Values estimated by a neural network for known or invented materials:

BaSr2Ti3O9 (P-1) by ML-DFT (r2SCAN) -> electronic permittivity by r2SCAN 4.90
BaMn(SO4)2 (P321, no. 150) by ML-r²SCAN+U -> electronic permittivity 2.67
K3Sb(NO3)3F3 (Cmc21) by ML-hybrid DFT (HSE06) -> electronic permittivity 2.26
Cs3KO2 (R32, no. 155) by ML-DFT (r2SCAN) -> electronic permittivity by r2SCAN 3.59
ZnCd2Co3F12 (R3, no. 146) by ML-r²SCAN+U and HSE06 -> electronic permittivity 2.35
Mn(SSiN)2 (C2/m, no. 12) by ML-r²SCAN+rVV10 and HSE06 -> electronic permittivity 4.92
Al2Se2S (Imm2, no. 44) by ML-r²SCAN and r²SCAN+rVV10 -> electronic permittivity 5.03
HfTiNb2N2O6 (P1, no. 1) by ML-hybrid DFT (HSE06) -> electronic permittivity 6.22